Estimates, from a fitted model

For each compound: ML-estimated highest optical mode frequency [meV]; ML-estimated enthalpy of formation from the elements [eV/atom]; ML-estimated bulk modulus K [GPa]; ML-estimated atomic volume [Å³ per atom]
NdO$_6$SbZn$_2$: 89.0 -2.31 150 12.3
CaMnNb$_2$O$_7$: 104 -2.92 140 12.1
ZnCuO2: 73.4 -1.27 130 10.8
Mn$_2$O$_7$Re$_2$: 88.1 -1.87 180 11.1
HNZr$_2$: 132 -1.24 160 12.5
As$_2$O$_8$Sr$_3$: 109 -2.62 80 13.9
Mg2V0.12Sb1.88O7: 105 -2.25 180 11.0
Ba$_2$MgTe$_3$: 25.9 -1.70 33 37
Fe2Se2O9: 120 -1.11 52 13.0
LaNd$_{15}$O$_{24}$: 66.4 -3.73 140 16.2
GaO$_2$Rb: 91.7 -2.14 74 16.4
Nb$_2$PdS$_6$: 55.0 -0.90 51 19.0
La2Li0.54Cu0.46O4: 82.2 -3.13 120 13.1
Hf$_{0.98}$Y$_{0.02}$O$_2$: 94.4 -3.91 200 11.4
Ca2CdGeO4: 75.1 -2.37 90 14.2
FSbTe: 34.3 -1.05 27 25
Lu$_{1.96}$Yb$_{0.04}$O$_3$: 78.5 -3.92 160 14.1
BaBi$_6$Se$_{20}$V$_4$: 37.8 -0.57 32 26
I$_6$InLiRb$_2$: 28.2 -1.22 13 41
Pb$_{0.86}$Sn$_{0.14}$Te: 4.99 -0.36 41 33
GaH$_6$Nd: 223 -0.23 45 9.9
BaIr0.27Pd0.73O3: 85.3 -1.78 100 14.3
Bi$_2$Hf: 17.3 -0.33 79 27
CsO$_6$Te$_2$Tl: 90.1 -1.30 76 16.9
As$_2$Mn$_4$Te$_9$: 26.6 -0.31 29 28
Li$_2$NiO$_8$Te$_2$: 98.8 -1.55 110 10.6
Sr2V3BrO9: 120 -2.72 58 15.2
Ge$_3$MgNiTi$_2$: 45.7 -0.58 120 15.7
Cr$_3$O$_3$Sb (R3m, No. 160): 72.8 -1.67 100 13.0
Pb$_{0.4}$Sn$_{0.376}$Ge$_{0.024}$In$_{0.2}$Te: 6.39 -0.34 38 32
Ge16H8Te2Ag2O2 (P21/c): 197 -0.13 27 19.5
Cu$_2$MnSnTe$_4$: 26.2 -0.27 46 29